Approximate values: calculated results with some random noise added.

This section concerns a v(O)-Hᵢ pair in alpha-Al₂O₃ (R3̄c, no. 167) (remark: the atom fills the vacancy), whose binding energy (positive if they attract) (Fermi level at mid-gap) in approximate HSE06 is 3.46 eV.
This section concerns the Si–vacancy pair moving on the Zn sublattice in zinc-blende ZnSe (q=0), whose migration barrier (in all three dimensions) in approximate r2SCAN is about 2.62 eV.
Approximate r2SCAN segregation energy at the deepest site for Ag in Ir at 850 K: about -1.08 eV.
[approximate r2SCAN] The shift of the band offsets (AlAs less GaAs) for the AlAs/GaAs(001) heterostructure with an interfacial As atom replaced by P (at a coverage of 0.78 × 10¹⁴ atoms cm⁻²) is about 0.01 eV.
Approximate r2SCAN | migration of the H interstitial in orthorhombic Si₂N₂O (q=-1) | upper bound on the migration barrier (within the (1 0 0) plane) | about 1.13 eV
With the approximate r2SCAN functional, the binding energy (positive if they attract) (v_C(-1) + v_C(0) → v_C–v_C(-1)) for a v(C)-v(C) pair in 4H-SiC works out to 1.83 eV.
In the approximate HSE06 description of migration of the Ga interstitial in corundum Al₂O₃ (q=+1), the migration barrier (in all three dimensions) is about 1.3 eV.
For a system consisting of a bilayer with TiNBr on top of Bi₂Te₂S (remark: unreliable, as it has next to no gap; this method failed a lab check: barrier for holes), the approximate r2SCAN+rVV10 with HSE06 band edges hole barrier from the lower sheet into the upper is about 0.9 eV.
The entry for Ga on Hf's site next to Si on Hf's site in HfZrO4 (Pc, an ordered alloy) records the approximate PBE0 transition level above valence band (0/-1) as 1.71 eV.
For the top of the highest hop in which the guest moves of Be migration by the vacancy mechanism in BN (F-43m, zinc-blende, on B's site, paired with a vacancy of B, charge -4) (remark: The guest and the vacancy have formal charges of one sign, so they may repel, and be kept together only by the definition), approximate HSE06 yields 2.60 eV.
